# Learned estimates of DFT results for materials that may not exist (not calculations)

According to ML-r²SCAN, VW₃Zr₄ (Pmmm) has an interband ε2 (3 eV) of 17.
At the ML-r²SCAN level, SrNi4In12 (Im-3) shows an interband ε2 (3 eV) of 14.
At the ML-r²SCAN level, In₅Te₈ (P4̄2c) shows an interband ε2 (3 eV) of 9.
According to ML-r²SCAN, ZrNb5Au2 (Fmmm) has an interband ε2 (3 eV) of 17.
According to ML-r²SCAN, ErGeTl (P63/mmc) has an interband ε2 (3 eV) of 17.
At the ML-r²SCAN level, CaSc₂In₆ (P6/mmm) shows an interband ε2 (3 eV) of 17.
According to ML-r²SCAN, BaLaInSnPt₂ (P6̄2m) has an interband ε2 (3 eV) of 10.
According to ML-r²SCAN, Hf2TiLi (Cmmm) has an interband ε2 (3 eV) of 13.
At the ML-r²SCAN level, SrPd₅Sb₂ (Immm) shows an interband ε2 (3 eV) of 8.
At the ML-r²SCAN level, Zr₃Ti₂Rh₃ (Immm) shows an interband ε2 (3 eV) of 13.
According to ML-r²SCAN, Th₂Mg₂Ta₅Cu (P4/mmm) has an interband ε2 (3 eV) of 14.
According to ML-r²SCAN, RuAg5Pd2 (I4/mmm) has an interband ε2 (3 eV) of 10.